Estimated by a model fitted to DFT

formula  system  method  remark  result
m-ZrO2  Al on the Zr sublattice next to one In atom in place of a host Zr atom  ML-HSE06  -  binding energy (positive if they attract) (Al_Zr(0) + In_Zr(0) → Al_Zr–In_Zr(0)) 1.53 eV
3C-SiC  -2 state of substitutional La on the Si sublattice diffusing with a Si vacancy  surrogate r2SCAN  -  kinetic barrier to long-range diffusion 4.35 eV
zinc-blende CdTe  Fe interstitial beside Cl substituting for Te  ML-HSE06  shallow levels aren't counted  transition level below conduction band (+2/+1) 0.92 eV
zinc-blende GaP  Ag on the Ga sublattice paired with Mg substituting for Ga at nearest-neighbour distance  ML-predicted HSE06  -  neutral binding energy 0.26 eV